README: all listed values are machine-learned estimates of what the stated method would give and should not be cited as calculations or measurements. Some random noise has been added.

[ML-HSE06] The neutral-pair binding energy for Li on the Ga sublattice with a vacant Sb site as its nearest neighbour in GaSb (F-43m) is 0.9 eV.
Density functional theory with ML-r2SCAN+rVV10 puts the relaxed adhesion energy (work per area to split the interface, minimized over which surface keeps the impurity) for an interface holding 0.58 ML of H between Au(111) and CuAl2-type Ta2Si(112) (remark: this method has passed no lab check, and failed one on pairs that react) at about 1.9 J/m².
The complex binding energy (sum of the two neutral formation energies minus that of the neutral pair) obtained with ML-HSE06 for Mo substituting for Hf in the first coordination shell of the Bi-on-O substitution in polar orthorhombic HfO2 is 1.83 eV.
ML-r2SCAN puts the bulk-to-interface segregation energy for an interface between WGe2 (MoSi2 type) and Si(110) containing Ge substituting for Si (remark: an idealized interface) at -0.1 eV.
Result for a pair of adjacent defects in Ge (Fd-3m) comprising Sr at a site normally held by Ge and a substitutional Ni atom, ML-HSE06 level, pair binding energy (energy of the isolated neutral defects minus that of the neutral pair): 1.6 eV.
System: Ni on the Ge sublattice in the first coordination shell of substitutional Ga in Ge (Fd-3m); functional: ML-HSE06; pairing energy (isolated neutral defects minus neutral pair, positive if bound): 0.3 eV.
Entry for the Ni_Si substitutional defect as a nearest neighbour of the Li_Ge substitutional defect in SiGe (remark: all defects neutral): ML-HSE06 binding energy = about 1.34 eV.
Our ML-r2SCAN estimate of the bulk-to-interface transfer energy (dopant energy at the best interface site minus that in the semiconductor) for S at a site normally held by Si at the interface of Si(001) with an overlayer of Mo (remark: an idealized interface) is about -1.8 eV.
The ML-r2SCAN+rVV10 prediction for the relaxed separation energy per unit area of Rh(111) deposited over 3.8e14 F atoms per square centimetre on Sr-ended SrHfO3(101) (orthorhombic perovskite structure) (remark: this method failed a lab check: a work of adhesion's change between two substrates) is 1.35 J/m2.
ML-HSE06 defect-pair binding energy (all species neutral, positive for attraction) for the nearest-neighbour pair of a single S atom replacing P and an interstitial W atom in GaP: 0.70 eV.
If you need the work of adhesion (energy per area to part the interface into relaxed surfaces, leaving the impurity where the energy is lower) for a film of Cu(111) on ZrO2-ended BaZrO3(001) (cubic perovskite structure) with 12.3 atoms/nm² of C at the interface (remark: this method failed a lab check: a work of adhesion's change between two substrates), ML-r2SCAN+rVV10 gives 0.5 J/m².
The interfacial work of separation obtained with ML-r2SCAN+rVV10 for an interface holding 0.20 ML of Ti between Al(001) and HfSi2(111) (C49 structure) (remark: this method has passed no lab check, and failed one on pairs that react) is about 2.5 J/m2.
Density functional theory with ML-HSE06 puts the association energy (energy released on pairing, with all species neutral) for the 1NN complex of the H-on-Se substitution with Au at a site normally held by Zn in zinc-blende ZnSe at 1.78 eV.
In the case of a defect pair in Si (Fd-3m) with an interstitial Al atom next to Sr substituting for Si, the binding energy (energy released when two neutral defects form a neutral pair) from ML-HSE06 is about 3.1 eV.
Evaluating the segregation energy (dopant energy at the best interface site minus that inside the semiconductor) for B on a host lattice site placed at the Cu3Se2 (relaxed from COD 9009856)-on-Si(001) interface (remark: an idealized interface) with ML-r2SCAN gives -0.2 eV.
We consider Au substituting for Mo adjacent to As substituting for S in MoS2 (P63/mmc), for which the ML-HSE06 association energy (energy released on pairing, with all species neutral) is 0.67 eV.
Applied to an extra Sc atom between lattice sites placed at the PtGe2-on-Si(001) interface (remark: an idealized interface), ML-r2SCAN gives the minimum segregation energy (interface minus semiconductor interior, at the most favourable site) as -3.3 eV.
